compound; symmetry; method; surface energy [J/m2]
(111) Ba2NbPb2O3 surface; I-43m, no. 217; ML-r2SCAN+rVV10; 0.67